Output of a DFT surrogate for known or invented materials

* gallium in titanium at 850 K: ML-r2SCAN free energy of segregation to grain boundaries -0.26 eV
* a-Al–N (71 at.% Al and 29 at.% N, 2.607 g/cm3): ML-r2SCAN+rVV10 (remark: a learned potential made the glass) Young's modulus 176 GPa
* trigonal RbAlW2O8 (P-3m1): ML-HSE06 predicted band gap 6.35 eV
* amorphous Hf0.7Ta0.3O2.15 on GaN: ML-r2SCAN with hybrid band edges (remark: a learned potential made the glass; this method failed a lab check) electron barrier 1.65 eV